The (01-1) facet of Co3GaGe3 in P-1, No. 2 was studied in ML-DFT-PBEsol, where its E_vac − E_F equals 4.70 eV.

Within ML-DFT-r2SCAN, the (110) facet of SrRh2Ga2 in I4/mmm, No. 139 is found to have an E_vac − E_F of 3.54 eV.

The (210) facet of Y4Zn3Ga in P4/mmm, No. 123 was studied in ML-DFT-r2SCAN, where its E_vac − E_F equals 3.42 eV.

Within ML-DFT-PBEsol, the (104) facet of TiCu3 in P4/nmm, No. 129 is found to have an E_vac − E_F of 4.56 eV.

The (001) surface of CoNi5P in P4/mmm was studied in ML-DFT-r2SCAN, where its E_vac − E_F equals 5.29 eV.

The (102) surface of YSbCl in Pnma was studied in ML-r2SCAN+rVV10, where its E_vac − E_F equals 4.00 eV.

The (11-22) facet of PtSn in P6_3/mmc, No. 194 was studied in ML-DFT-r2SCAN, where its E_vac − E_F equals 4.61 eV.

The (12-32) surface of GaTi3N4 in R-3m was studied in ML-DFT-r2SCAN, where its E_vac − E_F equals 3.30 eV.

The (211) surface of AgFe4Ir in F-43m was studied in ML-DFT-r2SCAN, where its E_vac − E_F equals 4.26 eV.

The (010) facet of Hf25Si19SeS7 in Cm, No. 8 was studied in ML-rev-vdW-DF2, where its E_vac − E_F equals 4.21 eV.

The (010) surface of In3GaSn in P21/m was studied in ML-DFT-r2SCAN, where its E_vac − E_F equals 4.06 eV.

The (121) surface of Pd3B in Pnma was studied in ML-DFT-r2SCAN, where its E_vac − E_F equals 4.96 eV.

Within ML-r2SCAN+rVV10, the (10-10) surface of Cs3Sc8Zr4O8N8 in P321 is found to have an E_vac − E_F of 2.39 eV.

The (201) facet of RuIrSn6 in C222_1, No. 20 was studied in ML-DFT-r2SCAN, where its E_vac − E_F equals 4.39 eV.

Within ML-DFT-r2SCAN, the (011) facet of YGa2 in Imma, No. 74 is found to have an E_vac − E_F of 3.71 eV.

The (001) surface of VPt9Zn2 in P4/mmm was studied in ML-r2SCAN+rVV10, where its E_vac − E_F equals 4.89 eV.